These calculated values have been blurred a little, so none is exact

polar orthorhombic HfO2, Ti_Hf substitutional defect with interstitial H as its nearest neighbour / approximate HSE06 / location of ε(0/-2) above the valence band edge: 5.13 eV
corundum (Al2O3), Si on the Al sublattice directly beside La occupying one Al site / approximate HSE06 / binding energy for La_Al(0) + Si_Al(+1) → La_Al–Si_Al(+1): 0.47 eV